Machine-learning estimates, not calculations

With estimated r2SCAN+rVV10, we obtain for Im-3m K(110) on P6/mmm NbB₂(10-11) a work of separation per unit area of 1.04 J/m^2.

Calculations on the Pt(001)/VC(001) interface with estimated r2SCAN+rVV10 (remark: this method has passed no lab check, and failed one on pairs that react) yield an interface separation energy of 3.25 J/m^2.

With estimated r2SCAN+rVV10, we obtain for Fm-3m Rh(100) on R-3m RbLuSe₂(0001) (remark: this method failed a lab check: work of separation) a work of separation per unit area of 0.51 J/m^2.

With estimated r2SCAN+rVV10, we obtain for P6/mmm ScB₂(10-11) on P6₃/mmc Ti(10-10) a work of separation per unit area of 3.87 J/m^2.

With estimated r2SCAN+rVV10, we obtain for I4/mmm In(101) on I4/mcm Co₂B(101) a work of separation per unit area of 2.44 J/m^2.

Calculations on the NiAl(110)/RhSi(110) interface with estimated r2SCAN+rVV10 (remark: this method has passed no lab check, and failed one on pairs that react) yield an interface separation energy of 2.82 J/m^2.

Calculations on Pm-3m YPt3(100) on Pnma Cr3C2(100) with estimated r2SCAN+rVV10 yield a work of separation per unit area of 4.83 J/m^2.

Calculations on F-43m ZnSe(110) on P2₁/c Ba₃As₁₄(010) with estimated r2SCAN+rVV10 yield a work of separation per unit area of 0.51 J/m^2.

Calculations on Pnma IrSi(010) on R-3m As(0001) with estimated r2SCAN+rVV10 yield a work of separation per unit area of 1.64 J/m^2.

With estimated r2SCAN+rVV10, we obtain for P63/mmc NiSb(10-10) on P41212 SiO2(001) (remark: this method failed a lab check: work of separation) a work of separation per unit area of 0.82 J/m^2.

With estimated r2SCAN+rVV10, we obtain for Pm-3m TmTl(111) on Pn-3m Cu2O(111) (remark: this method failed a lab check: work of separation) a work of separation per unit area of 2.78 J/m^2.

Calculations on P6₃/mmc NiAs(10-10) on Pnna GeAsSe(001) with estimated r2SCAN+rVV10 (remark: this method failed a lab check: work of separation) yield a work of separation per unit area of 0.29 J/m^2.

With estimated r2SCAN+rVV10, we obtain for the NiAl(110)/Ta₂Si(101) interface (remark: this method has passed no lab check, and failed one on pairs that react) an interface separation energy of 3.62 J/m^2.

Calculations on P4/mmm MnGa(001) on P6₃/mmc Cr₂AlC(0001) with estimated r2SCAN+rVV10 yield a work of separation per unit area of 4.9 J/m^2.

Calculations on Fm-3m YH₂(111) on P-3m1 BaMg₂As₂(0001) with estimated r2SCAN+rVV10 (remark: this method failed a lab check: work of separation) yield a work of separation per unit area of 0.8 J/m^2.

Calculations on I4/mmm Sr₄As₂O(001) on P4₁2₁2 SiO₂(001) with estimated r2SCAN+rVV10 yield a work of separation per unit area of 2.94 J/m^2.